Machine-learning estimates, not calculations

Within surrogate HSE06, Te on O's site next to W on Ga's site in β-Ga2O3 is found to have a binding energy evaluated at the conduction band's bottom of 0.32 eV.

A complex of P at a C site and a vacant C site in 4H-SiC in P63mc was studied in ML-estimated HSE06, where its pair binding energy (P_C(+1) + v_C(0) → P_C–v_C(+1)) equals 0.73 eV.

F in place of one As atom next to Ge in place of one B atom in cubic BAs in F-43m was studied in ML-estimated HSE06, where its binding energy with the Fermi level at the valence band's top equals -0.06 eV.

Cl substituting for O directly beside Se on the O sublattice in rutile SnO2 was studied in ML-predicted HSE06 (remark: shallow levels aren't counted), where its transition level above valence band (+5/+3) equals 0.23 eV.

Substitutional C on the Al sublattice paired with a S atom occupying an O site in α-Al2O3 was studied in ML-estimated HSE06, where its fixed-charge binding energy for C_Al(+2) + S_O(+3) → C_Al–S_O(+5) equals 1.75 eV.

Substitutional calcium on the silicon sublattice next to interstitial lithium in Si2N2O in Cmc21 was studied in ML-estimated HSE06, where its defect-pair binding energy for Ca_Si(-2) + Li_i(-1) → Ca_Si–Li_i(-3) equals -0.3 eV.

Within ML-HSE06, a Zn atom occupying an In site next to a Cu_i interstitial in bixbyite In2O3 in Ia-3 is found to have a defect-pair binding energy for Zn_In(-1) + Cu_i(+2) → Zn_In–Cu_i(+1) of 1.54 eV.

Within estimated HSE06, the nearest-neighbour configuration of one P atom in place of a host N atom and a single Be atom replacing Al in wurtzite AlN (remark: shallow levels aren't counted) is found to have a +1/0 charge-state transition energy above the VBM of 1.39 eV.

The C_Si-Ta_Si pair in diamond cubic Si in Fd-3m was studied in ML-predicted HSE06, where its binding energy of the neutral pair equals 0.53 eV.

An extra Co atom between lattice sites adjacent to one O atom in an interstitial position in C in Fd-3m was studied in ML-HSE06, where its binding energy (positive if they attract) (Co_i(+1) + O_i(-2) → Co_i–O_i(-1)) equals 3.74 eV.

The Mg_Si-Na_i pair in alpha-quartz SiO2 was studied in ML-HSE06, where its binding energy (positive if they attract) (Mg_Si(+1) + Na_i(+1) → Mg_Si–Na_i(+2)) equals 0.1 eV.

Within ML-predicted HSE06, an extra, interstitial Mn atom beside Ga at a Hf site in HfZrO4 in Pc (an ordered alloy) is found to have a binding energy of the pair in charge state +4 of 1.79 eV.

Within ML-estimated HSE06, the Sc_Si-V_Si complex in zinc-blende SiGe (an ordered alloy) is found to have a binding energy of the neutral pair of 0.72 eV.

Interstitial Mn atoms [+3] in β-Si3N4 was studied in estimated r2SCAN, where its diffusion barrier equals 0.29 eV.

A single Cr interstitial next to the Cr interstitial in germanium was studied in ML-predicted HSE06, where its Fermi-level-dependent binding energy at mid-gap equals 0.63 eV.

A single Cu atom replacing Hf with Y on the Hf sublattice as its nearest neighbour in monoclinic HfO2 was studied in estimated HSE06, where its Fermi-level-dependent binding energy at mid-gap equals -0.11 eV.